Estimates for ideal, clean interfaces

[ML-predicted r2SCAN+rVV10] Be(0001) on ZrO2-ended BaZrO3(001) (cubic perovskite structure) (remark: this method failed a lab check: a work of adhesion's change between two substrates): work of separation = 0.94 J/m²
[ML-predicted r2SCAN+rVV10] interface between Tl(0001) and BaO(110) (rock salt structure) (remark: this method failed a lab check: a work of adhesion's change between two substrates): work of separation = 0.82 J/m²
[ML-predicted r2SCAN+rVV10] bcc Cs(100) with a hexagonal NbSe2(0001) overlayer: work of separation = 1.22 J/m²
[ML-predicted r2SCAN+rVV10] orthorhombic ZrSi(001) with a monoclinic Pt3Si(110) overlayer: work of separation = 3.83 J/m²